Estimates, from a fitted model

For each compound: ML-estimated band gap [electronvolts]; ML-estimated formation enthalpy [eV/atom]
BaHg2S3: 2.05 -0.99
MgTb4Te7: 1.06 -1.51
SrLa2B10O19: 7.23 -3.03
AgCsGa10H10: 2.52 -0.06
P21/c Ba2Mn1.5Ti1.5Se6O18: 2.68 -1.86
Ga0.6Cr1.4TeSe4: 0.87 -0.52
BiCu2S4Tl: 0.91 -0.31
Al0.9Ga0.1As0.8Sb0.2: 1.76 -0.49
BBi3MoO9: 2.69 -1.77
Al2Bi3HO8: 3.22 -1.99
CsDyO3Zn: 4.38 -2.63
Ag4.5Cu0.5SbS4: 1.48 -0.19
BaSe3Zr: 1.08 -1.89
CaTi0.96Mn0.04GeO5: 3.26 -2.86
AgK2PS4: 2.79 -0.86
BiCl6K2Rb: 3.33 -1.73
CaScCuS3: 2.18 -1.82
AsPS3: 2.58 -0.24
K2Mn3FeO8: 1.31 -1.98
ScCa2AsO6: 4.03 -3.02
Tl0.6K2.4VS4: 1.99 -1.16
Ge4Li10S17Zn4: 3.20 -1.08
As0.25P1.75O3: 5.08 -1.94
Br11Ni2RbSc2: 2.68 -1.49